Estimates, from a fitted model

For each compound: ML-estimated high-frequency dielectric constant; ML-estimated band gap [electron-volts]
antimony monoiodide (SbI) | 10.6 0.94
Na1 Nb1 O5 Si1 | 3.60 4.13
Pb0.18Sn0.82Se | 25.2 0.42
Ca2 Cr1 In1 N4 | 6.6 1.52
Al1 O4 Sr1 Tb1 (I4/mmm, tetragonal) | 3.75 5.74
Rb0.95Cs0.05I (Pm-3m, cubic) | 2.71 5.92
gallane (GaH3) | 3.41 5.73
F15 Mn2 Pt2 Rb3 | 2.37 2.86